Machine-learning estimates, not calculations

Q: What does estimated HSE06 give for a single Sb atom replacing Ga adjacent to an interstitial Mn atom in beta-Ga2O3 (C2/m)?
A: The complex binding energy for total charge +2 is -0.13 eV.

Task: estimate the surrogate HSE06 result for an interstitial Cu atom with F substituting for O as its nearest neighbour in HfZrO4 (Pc) (an ordered alloy) (remark: shallow levels aren't counted).
Answer: transition level above valence band (+3/+2) 2.11 eV

Task: estimate the ML-predicted HSE06 result for interstitial Cd atoms with charge 0 in orthorhombic YF3.
Answer: hopping barrier for long-range diffusion 0.56 eV

Task: estimate the estimated HSE06 result for substitutional beryllium on the germanium sublattice next to zinc at a germanium site in alpha-quartz GeO2 (P3121) (remark: shallow levels aren't counted).
Answer: charge transition level (-1/-2) below the conduction band minimum 2.49 eV

Task: estimate the ML-estimated HSE06 result for the Li_Hf-Cu_i complex in monoclinic HfO2 (P21/c) (remark: shallow levels aren't counted).
Answer: -1/-2 level, VBM-referenced 3.4 eV

Q: What does ML-predicted HSE06 give for the 1NN complex of the F_i defect with a single I atom replacing O in θ-Al2O3 (C2/m)?
A: The binding energy of the complex formed via I_O(+1) + F_i(+1) → I_O–F_i(+2) is 1.25 eV.

Q: What does ML-predicted HSE06 give for a complex of Br at a N site and a Be_i interstitial in wurtzite GaN (P63mc)?
A: The fixed-charge binding energy for Br_N(0) + Be_i(+2) → Br_N–Be_i(+2) is 0.27 eV.

Task: estimate the ML-predicted HSE06 result for a F atom at an interstitial site beside a B_Si substitution in 4H-SiC.
Answer: reaction energy gain for B_Si(-1) + F_i(+1) → B_Si–F_i(0) 1.92 eV

Q: What does ML-predicted HSE06 give for substitutional P on the O sublattice next to S on the O site in alpha-quartz SiO2 (P3221)?
A: The binding energy associated with P_O(+2) + S_O(+1) → P_O–S_O(+3) is 1.32 eV.

Q: What does ML-predicted HSE06 give for a nearest-neighbor pair of lithium substituting for boron and substitutional beryllium on the boron sublattice in hexagonal BN?
A: The fixed-charge binding energy for Be_B(-1) + Li_B(+1) → Be_B–Li_B(0) is 1.71 eV.

Task: estimate the surrogate HSE06 result for Ge substituting for Ga paired with Zr at a Ga site in zinc-blende GaAs.
Answer: complex binding energy, Ge_Ga(+1) + Zr_Ga(+1) → Ge_Ga–Zr_Ga(+2) -0.27 eV

Q: What does ML-estimated HSE06 give for a nearest-neighbor pair of a Be_i interstitial and a Ca_Ti substitution in anatase (TiO2) (remark: shallow levels aren't counted)?
A: The transition level above valence band (+2/0) is 1.05 eV.

Task: estimate the estimated HSE06 result for the first-neighbour pair formed by a single Cu interstitial and one Co atom in an interstitial position in diamond cubic Si (Fd-3m) (remark: shallow levels aren't counted).
Answer: position of the +1/0 level above the VBM 0.74 eV

Q: What does ML-estimated HSE06 give for the first-neighbour pair formed by an extra Na atom between lattice sites and Mg at a site normally held by Zr in monoclinic ZrO2 (remark: shallow levels aren't counted)?
A: The thermodynamic +1/-1 level above the valence band is 1.09 eV.

Q: What does ML-r2SCAN give for the +2 state of Ca_i in InGaZnO4 (ordered crystalline)?
A: The rate-limiting migration barrier is 1.18 eV.

Task: estimate the ML-estimated r2SCAN result for the interstitial Mn atom [+4] in Y2O3 (Ia-3) (bixbyite).
Answer: migration barrier 1.52 eV